Approximate values from a learned model for possibly hypothetical materials.

| compound | functional | remark | estimated gap with tail states [eV] |
|---|---|---|---|
| amorphous Mg61Sc34Si5 oxide | ML-HSE06 | a learned potential made the glass | 4.81 |